Estimates for ideal, clean interfaces

{"compound": "LaYO3(100) covered by LaSF(001)", "method": "ML-estimated r2SCAN+rVV10", "work of separation [J/m²]": 1}
{"compound": "Co2MnSi(111) covered by TbHg(111)", "method": "ML-estimated r2SCAN+rVV10", "work of separation [J/m²]": 3.6}
{"compound": "CoGa(111) covered by HfB2(11-20)", "method": "ML-estimated r2SCAN+rVV10", "work of separation [J/m²]": 4.5}
{"compound": "MgSe(100) covered by CuPN2(101)", "method": "ML-estimated r2SCAN+rVV10", "work of separation [J/m²]": 1.2}
{"compound": "Pmmn Cu3Ge(100) on P63/mmc Ti2AlN(0001)", "method": "ML-estimated r2SCAN+rVV10", "work of separation [J/m²]": 4.1}
{"compound": "YSb(100) covered by TiC(100)", "method": "ML-estimated r2SCAN+rVV10", "work of separation [J/m²]": 1.5}
{"compound": "K2SiF6(110) covered by AlInN2(100) [wurtzite (11-20)]", "method": "ML-estimated r2SCAN+rVV10", "work of separation [J/m²]": 0.5}
{"compound": "Ce(001) on PbWO4(001) (scheelite structure)", "method": "ML-estimated r2SCAN+rVV10", "remark": "this method failed a lab check: a work of adhesion's change between two substrates", "work of separation [J/m²]": 1.8}